Approximate values: calculated results with some random noise added.

Checked the approximate r2SCAN upper bound on the 3D migration barrier for migration of the Zn interstitial in silicon carbide (No. 186, 4H, neutral charge state) and got 1.64 eV.
In the case of migration of the Ag interstitial in germanium oxide (No. 136, rutile, 2+ charge state, unpaired electrons: 1), the upper bound on the 3D migration barrier from approximate r2SCAN is 1.9 eV.
The upper bound on the 3D migration barrier for migration of the W interstitial in aluminium oxide (No. 12, θ-phase, 2+ charge state, unpaired electrons: 2), according to approximate r2SCAN, is about 2.1 eV.
In the approximate r2SCAN description of migration of the Li interstitial in silicon carbide (No. 186, 4H, 1+ charge state), the upper bound on the 3D migration barrier is about 2.07 eV.
Entry for diffusion of O-site N via O vacancies in zirconium oxide (No. 14, monoclinic, 1+ charge state): approximate r2SCAN upper bound on the 3D migration barrier = 2.3 eV.
If you need the upper bound on the 3D migration barrier for migration of the He interstitial in yttrium aluminum garnet (No. 230, garnet, neutral charge state), approximate r2SCAN gives 1.48 eV.
Turning to migration of the Cr interstitial in silicon carbide (No. 186, 4H, neutral charge state) (remark: At the highest saddle the closed shell isn't the lowest electronic state; If the spin changes on the way, to 2 unpaired electrons, the barrier in r2SCAN in the smaller cell could be as low as 3.01 eV; If the spin changes on the way, to 4 unpaired electrons, the barrier in r2SCAN could be as low as 2.60 eV; If the spin changes on the way, to 4 unpaired electrons, the barrier in HSE06 could be as low as 2.50 eV), the approximate r2SCAN upper bound on the 3D migration barrier amounts to 5.16 eV.
Approximate r2SCAN upper bound on the 3D migration barrier for Ni migration by the interstitial mechanism in ZrSiO4 (I41/amd, zircon-type, charge +2, unpaired electrons: 2): 3.19 eV.
For migration of the As interstitial in ordered Hf₀.₅Zr₀.₅O₂ (No. 7, ordered ferroelectric, 5+ charge state), the approximate r2SCAN diffusion barrier in the (0 1 0) plane (upper limit) is about 2.96 eV.
Our approximate r2SCAN estimate of the upper bound on the 3D migration barrier for migration of the Zn interstitial in stannic oxide (No. 136, rutile, 2+ charge state) (remark: The lowest form's or the saddle's largest moves, in the smaller cell and then in HSE06, add up to over 0.8 Å, so HSE06's value is less sure) is about 2.23 eV.
Approximate r2SCAN upper bound on the 3D migration barrier for diffusion of Al-site Zn via Al vacancies in aluminium oxide (No. 167, corundum, 4- charge state) (remark: The guest and the vacancy have formal charges of one sign, so they may repel, and be kept together only by the definition): about 2.7 eV.
The approximate r2SCAN number for the diffusion barrier in the (0 1 0) plane (upper limit) of migration of the Ta interstitial in zirconium oxide (No. 14, monoclinic, 5+ charge state) (remark: The lowest form's or the saddle's largest moves, in the smaller cell and then in HSE06, add up to over 0.8 Å, so HSE06's value is less sure) is about 2.3 eV.
What does approximate r2SCAN give for the upper bound on the 3D migration barrier of F migration by the vacancy mechanism in GeO2 (P42/mnm, rutile, on O's site, paired with a vacancy of O, charge +3) (remark: The guest and the vacancy have formal charges of one sign, so they may repel, and be kept together only by the definition)? 1.50 eV.
This section concerns migration of the Ni interstitial in ordered In₀.₅Ga₀.₅As (No. 115, ordered zinc-blende, 1+ charge state, unpaired electrons: 1) (remark: The search reached its limit of time before it had tried every likely hop, so a lower path is likelier than usual), whose upper bound on the 3D migration barrier in approximate r2SCAN is about 0.9 eV.
Using approximate r2SCAN, we find that the upper bound on the 3D migration barrier for migration of the Ga interstitial in stannic oxide (No. 136, rutile, 3+ charge state) is about 2.0 eV.
Q: What is the approximate r2SCAN upper bound on the 3D migration barrier for migration of the Sn interstitial in lanthanum(III) oxide (No. 164, hexagonal, 4+ charge state)? A: about 2.6 eV.
